Estimates for ideal, clean interfaces

According to estimated r²SCAN+rVV10, Pn-3m cuprous oxide (110) covered by Fm-3m nickel (111) (remark: this method failed a lab check: work of separation) has a work of separation of 2.31 J/m². At the estimated r²SCAN+rVV10 level, R-3m AgScO2(0001) on R-3m B6As(01-12) shows a work of separation of 1.93 J/m². According to estimated r²SCAN+rVV10, Im-3m Ta(110) on P-3m1 Sc2C(01-11) has a work of separation of 3.25 J/m². At the estimated r²SCAN+rVV10 level, P6/mmm yttrium disilicide (11-20) covered by Pm-3m LaPb3 (111) shows a work of separation of 1.27 J/m².